Estimated by a model fitted to DFT

When the Fe_i defect immediately neighbouring Ta on the W sublattice in 2H-WSe2 [P63/mmc] is calculated with ML-HSE06 (remark: shallow levels aren't counted), the +1/0 level relative to the VBM is 0.95 eV.

We ran ML-HSE06 on C on O's site next to Sc on Al's site in α-Al2O3 [R-3c] (remark: shallow levels aren't counted) and found that its energy of the +3/+2 transition above the valence band top is 2.22 eV.